Predictions of a model fitted to DFT for possibly hypothetical materials (not simulated directly)

ML-r²SCAN run on Ca3MgO8 (2 1 0) surface in No. 205 finished: ionization energy = 4.36 eV
ML-r2SCAN+rVV10 run on MgZnSiO4·H2O (0 1 0) surface in No. 9 finished: ionization energy = 6.33 eV
ML-r²SCAN run on Cs2CdCl4 (1 0 0) surface in No. 227 finished: ionization energy = 6.54 eV
ML-r2SCAN+rVV10 run on Rb2NaVSe4 (1 1 0) surface in No. 70 finished: ionization energy = 4.54 eV
ML-r2SCAN+rVV10 run on GeBa2 (0 0 1) surface in No. 62 finished: ionization energy = 1.98 eV
ML-r²SCAN run on YAsO4 (0 0 1) surface in No. 88 finished: ionization energy = 7.67 eV
ML-r²SCAN run on K3Cu3P2 (11-23) surface in No. 166 finished: ionization energy = 2.58 eV
ML-r2SCAN+rVV10 run on BeSiO3 (1 0 1) surface in No. 136 finished: ionization energy = 7.93 eV